Calculated results with some random noise added

Formula	Space group	System	Functional	Remark	Result
InGaZnO4	P2/m	1NN complex of Mg at a site normally held by Zn with the Sn-on-Ga substitution, an ordered alloy	approximate HSE06	-	energy released by the reaction Mg_Zn(0) + Sn_Ga(+1) → Mg_Zn–Sn_Ga(+1) 0.05 eV
monoclinic HfO2	P21/c	S-on-O substitution in the first coordination shell of a single Cu interstitial	approximate HSE06	a level of S_O–Cu_i may be missing	fixed-charge binding energy for S_O(+2) + Cu_i(+2) → S_O–Cu_i(+4) -0.54 eV
α-Ge	-	Al on Ge's site next to Sn on Ge's site	approximate HSE06	-	neutral binding energy -0.41 eV
wurtzite AlN	-	Y on Al's site next to interstitial N	approximate HSE06	-	energy gain upon Y_Al(+1) + N_i(+2) → Y_Al–N_i(+3) 0.2 eV